Machine-learning estimates, not calculations

Task: estimate the ML-estimated HSE06 hybrid DFT result for Sn on Hf's site next to Ti on Hf's site in HfO2 (Pca21) (remark: shallow levels aren't counted).
Answer: transition level ε(−/3−) measured from the VBM 4.73 eV

Q: What does ML-predicted r2SCAN meta-GGA give for Na migration by the vacancy mechanism in SiC (P63mc) (4H, on C's site, paired with a vacancy of C, charge -1)?
A: The migration barrier is 4.78 eV.

Q: What does ML-HSE06 hybrid DFT give for a nearest-neighbor Be$_{\mathrm{Ge}}$–In$_{\mathrm{Ge}}$ pair in rutile GeO$_2$ (P4$_2$/mnm, tetragonal)?
A: The E$_b$ (positive = bound) for Fermi level in the middle of the gap is -0.56 eV.

Task: estimate the estimated r2SCAN meta-GGA result for Co migration by the interstitial mechanism in ZrO2 (P21/c) (monoclinic, charge +1).
Answer: migration barrier 2.85 eV

Q: What does ML-HSE06 hybrid DFT give for a nearest-neighbor Zr$_{\mathrm{Mg}}$–Li$_{\mathrm{i}}$ pair in MgO (Fm-3m, cubic)?
A: The E$_b$ (positive = bound) for Fermi level at the conduction band minimum is 0.56 eV.

Task: estimate the ML-HSE06 hybrid DFT result for a nearest-neighbor La$_{\mathrm{Ti}}$–Lu$_{\mathrm{Ti}}$ pair in tetragonal O$_3$SrTi (I4/mcm, tetragonal) (remark: shallow levels aren't counted).
Answer: transition level ε(0/−) measured from the VBM 0.68 eV

Task: estimate the ML-predicted r2SCAN meta-GGA result for P migration by the interstitial mechanism in Y2O3 (Ia-3) (bixbyite, charge +5).
Answer: migration barrier 2.79 eV

Q: What does ML-predicted HSE06 hybrid DFT give for a nearest-neighbor Ca$_{\mathrm{Ga}}$–Cd$_{\mathrm{Ga}}$ pair in zinc blende AsGa?
A: The E$_b$ (positive = bound) for Ca$_{\mathrm{Ga}}$ (q = -1) + Cd$_{\mathrm{Ga}}$ (q = -1) ⇌ (Ca$_{\mathrm{Ga}}$-Cd$_{\mathrm{Ga}}$) (q = -2) is -0.35 eV.

Task: estimate the surrogate HSE06 hybrid DFT result for copper incorporated on the silicon sublattice paired with vanadium at an interstitial site in sinoite (N$_2$OSi$_2$) (remark: shallow levels aren't counted).
Answer: transition level ε(+/0) measured down from the CBM 4.74 eV

Task: estimate the ML-estimated HSE06 hybrid DFT result for a nearest-neighbor In$_{\mathrm{Ga}}$–Zn$_{\mathrm{Ga}}$ pair in β-Ga$_2$O$_3$.
Answer: E$_b$ (positive = bound) for Fermi level at the host's own trapped hole's level 0.01 eV

Task: estimate the estimated HSE06 hybrid DFT result for a nearest-neighbor Al$_{\mathrm{Zr}}$–Co$_{\mathrm{i}}$ pair in zircon-type O$_4$SiZr (remark: shallow levels aren't counted).
Answer: transition level ε(0/−) measured down from the CBM 0.67 eV

Task: estimate the ML-predicted HSE06 hybrid DFT result for a nearest-neighbor K$_{\mathrm{Al}}$–Zn$_{\mathrm{Al}}$ pair in wurtzite AlN (P6$_3$mc, hexagonal) (remark: shallow levels aren't counted).
Answer: transition level ε(0/−) measured from the VBM 1.22 eV

Task: estimate the ML-estimated HSE06 hybrid DFT result for a nearest-neighbor Sb$_{\mathrm{C}}$–V$_{\mathrm{C}}$ pair in C (Fd-3m, cubic) (remark: shallow levels aren't counted).
Answer: transition level ε(+/0) measured from the VBM 1.07 eV

Task: estimate the estimated HSE06 hybrid DFT result for Zr on In's site next to interstitial Co in InGaZnO4 (P2/m) (an ordered alloy) (remark: shallow levels aren't counted).
Answer: transition level ε(4+/3+) measured from the VBM 0.03 eV

Q: What does surrogate HSE06 hybrid DFT give for Se on O's site next to interstitial N in α-Al2O3 (R-3c)?
A: The E$_b$ (positive = bound) for neutral defects is 0.14 eV.

Q: What does estimated HSE06 hybrid DFT give for Ge on Ga's site next to Si on Ga's site in zinc-blende GaP (F-43m)?
A: The E$_b$ (positive = bound) for Fermi level at the valence band maximum is -0.33 eV.

Task: estimate the ML-predicted HSE06 hybrid DFT result for a nearest-neighbor F$_{\mathrm{P}}$–O$_{\mathrm{P}}$ pair in zinc blende InP.
Answer: E$_b$ (positive = bound) for F$_{\mathrm{P}}$ (q = 0) + O$_{\mathrm{P}}$ (q = +1) ⇌ (F$_{\mathrm{P}}$-O$_{\mathrm{P}}$) (q = +1) 0.76 eV

Q: What does ML-estimated r2SCAN meta-GGA give for V$_{\mathrm{Si}}$-mediated Ca$_{\mathrm{Si}}$ diffusion in diamond-cubic Si (q = 0)?
A: The migration barrier is 2.6 eV.

Task: estimate the surrogate HSE06 hybrid DFT result for a nearest-neighbor Re$_{\mathrm{Hf}}$–Sc$_{\mathrm{Hf}}$ pair in HfO$_4$Si (I4$_1$/amd, tetragonal) (remark: shallow levels aren't counted).
Answer: transition level ε(2−/3−) measured from the VBM 6.44 eV

Q: What does ML-predicted HSE06 hybrid DFT give for a nearest-neighbor Cu$_{\mathrm{i}}$–H$_{\mathrm{i}}$ pair in α-quartz O$_2$Si (P3$_2$21, trigonal)?
A: The E$_b$ (positive = bound) for neutral defects is 4.11 eV.

Q: What does ML-predicted HSE06 hybrid DFT give for a nearest-neighbor Zr$_{\mathrm{Ga}}$–Ni$_{\mathrm{i}}$ pair in wurtzite GaN (P6$_3$mc, hexagonal)?
A: The E$_b$ (positive = bound) for neutral defects is 0.18 eV.

Task: estimate the estimated r2SCAN meta-GGA result for Ge$_{\mathrm{i}}$ diffusion in bixbyite O$_3$Sc$_2$ (q = 0).
Answer: migration barrier 1.06 eV

Q: What does ML-predicted HSE06 hybrid DFT give for a nearest-neighbor N$_{\mathrm{O}}$–Na$_{\mathrm{i}}$ pair in rhombohedral AlLaO$_3$ (R-3c, rhombohedral)?
A: The E$_b$ (positive = bound) for Fermi level at the conduction band minimum is 0.35 eV.

Task: estimate the ML-predicted HSE06 hybrid DFT result for a nearest-neighbor F$_{\mathrm{O}}$–Sr$_{\mathrm{La}}$ pair in hexagonal La$_2$O$_3$.
Answer: E$_b$ (positive = bound) for F$_{\mathrm{O}}$ (q = -1) + Sr$_{\mathrm{La}}$ (q = -1) ⇌ (F$_{\mathrm{O}}$-Sr$_{\mathrm{La}}$) (q = -2) 0.09 eV